Machine-learning estimates, not calculations

Formula  Space group  System  Functional  Remark  Result
rock-salt MgO  -  one C atom in place of a host Mg atom and one Cl atom in place of a host O atom side by side  surrogate HSE06  shallow levels aren't counted  energy of the +1/-1 transition above the valence band top 4.94 eV
InGaZnO4  P2/m  one O atom in an interstitial position next to Na substituting for Zn, an ordered alloy  estimated HSE06  shallow levels aren't counted  energy of the +1/0 transition above the valence band top 0.41 eV
monoclinic ZrO2  P21/c  nearest-neighbour configuration of the In_Zr substitutional defect and substitutional Ti on the Zr site  ML-predicted HSE06  shallow levels aren't counted  transition level above valence band (-1/-2) 3.98 eV
CaF2  Fm-3m  Cl replacing a F atom next to substitutional Na on the Ca sublattice  ML-estimated HSE06  shallow levels aren't counted  E(+2/+1) − E_VBM 0.72 eV
zinc-blende InP  -  first-neighbour pair formed by a single Si atom replacing P and substitutional Cu on the In site  surrogate HSE06  shallow levels aren't counted  transition level for +2/0 relative to the VBM 0.13 eV
β-Si3N4  P63/m  complex of tin substituting for silicon and substitutional yttrium on the silicon sublattice  surrogate HSE06  shallow levels aren't counted  ε(-1/-2) referenced to the valence band edge 5.41 eV
hexagonal La2O3  P-3m1  single Zn atom replacing La in the first coordination shell of substitutional C on the La site  ML-predicted HSE06  shallow levels aren't counted  E(+3/+2) − E_VBM 0.47 eV
bulk 2H-WSe2  -  Al_W-F_i pair  ML-estimated HSE06  shallow levels aren't counted  -1/-2 level, VBM-referenced 0.65 eV
low quartz (SiO2)  -  Zr replacing a Si atom beside an O_Si substitution  ML-predicted HSE06  shallow levels aren't counted  ε(0/-1) − E_V 4.65 eV
cubic BAs  F-43m  Sn on B's site next to interstitial Mn  ML-predicted HSE06  shallow levels aren't counted  energy of the +1/0 transition above the valence band top 1.7 eV
HfZrO4  Pc  As_Hf-C_Zr complex, an ordered alloy  ML-predicted HSE06  shallow levels aren't counted  ε(+2/+1) above the valence band maximum 0.85 eV
anatase TiO2  I41/amd  Hf at a site normally held by Ti adjacent to substitutional In on the Ti site  ML-HSE06  shallow levels aren't counted  ε(+1/0) − E_V 0.72 eV
silicon  -  Pd on Si's site next to Te on Si's site  ML-predicted HSE06  shallow levels aren't counted  ε(+2/+1) − E_V 0.25 eV
monoclinic HfO2  P21/c  Cu on the Hf site next to a V_Hf vacancy  ML-estimated HSE06  shallow levels aren't counted  ε(-1/-2) − E_V 1.96 eV
hexagonal GaN  -  nearest-neighbor pair of a vacant Ga site and a Te atom occupying a N site  estimated HSE06  shallow levels aren't counted  0/-1 ionization level above the VBM 2.19 eV
w-AlN  -  Ca at a site normally held by Al paired with an extra Cl atom between lattice sites at nearest-neighbour distance  surrogate HSE06  shallow levels aren't counted  +1/0 level relative to the VBM 0.69 eV
α-Al2O3  R-3c  Ag on the Al site next to an extra, interstitial H atom  ML-HSE06  shallow levels aren't counted  transition level above valence band (+1/0) 0.88 eV
rutile SnO2  -  complex of C substituting for O and Ta occupying one Sn site at nearest-neighbour separation  surrogate HSE06  shallow levels aren't counted  transition level above valence band (+5/+3) 1.27 eV
cubic Y2O3  Ia-3  nearest-neighbour configuration of a single F atom replacing O and a single Be interstitial  ML-predicted HSE06  shallow levels aren't counted  +1/-1 level, VBM-referenced 5.02 eV
rutile GeO2  -  Na substituting for Ge in the first coordination shell of Si on the Ge sublattice  ML-estimated HSE06  shallow levels aren't counted  -2/-3 level relative to the VBM 1.84 eV
rhombohedral LaAlO3  R-3c  first-neighbour pair formed by the Al vacancy and a single Na interstitial  ML-estimated HSE06  shallow levels aren't counted  thermodynamic +1/0 level above the valence band 0.88 eV
2H-WS2  P63/mmc  Cu_W-P_S pair  estimated HSE06  shallow levels aren't counted  -1/-2 level relative to the VBM 0.81 eV
bixbyite In2O3  -  P substituting for O immediately neighbouring one Zr atom in place of a host In atom  ML-HSE06  shallow levels aren't counted  (+2/0) level measured from the valence band maximum 1.76 eV
beta-Ga2O3  -  Ag on Ga's site next to Fe on Ga's site  estimated HSE06  shallow levels aren't counted  -1/-2 level relative to the VBM 2.11 eV
wurtzite BeO  -  complex of carbon substituting for oxygen and copper at a beryllium site  ML-HSE06  shallow levels aren't counted  thermodynamic charge transition level (+3/+2) from the valence band 1.56 eV
zinc-blende GaAs  -  Ti at a site normally held by Ga as a nearest neighbour of Cu substituting for Ga  ML-predicted HSE06  shallow levels aren't counted  ε(0/-1) − E_V 0.22 eV
germanium  -  Ge interstitial directly beside substitutional N on the Ge site  estimated HSE06  shallow levels aren't counted  E(+1/-1) − E_VBM 0.65 eV
zinc-blende GaP  F-43m  vacancy of P next to interstitial O  surrogate HSE06  shallow levels aren't counted  location of ε(-1/-2) above the valence band edge 2.19 eV
cubic BN  -  one C atom in place of a host N atom directly beside the Mn-on-B substitution  ML-estimated HSE06  shallow levels aren't counted  transition level above valence band (+1/0) 1.92 eV
cubic ZnSe  -  nearest-neighbor pair of Ni substituting for Zn and Li replacing a Zn atom  surrogate HSE06  shallow levels aren't counted  ε(-1/-2) − E_V 2.2 eV
4H-SiC  P63mc  Be_C-Cl_i pair  estimated HSE06  shallow levels aren't counted  ε(+1/0) above the valence band maximum 0.87 eV
diamond  -  one Pd atom in place of a host C atom immediately neighbouring the N_C substitutional defect  ML-estimated HSE06  shallow levels aren't counted  0/-1 level relative to the VBM 3.04 eV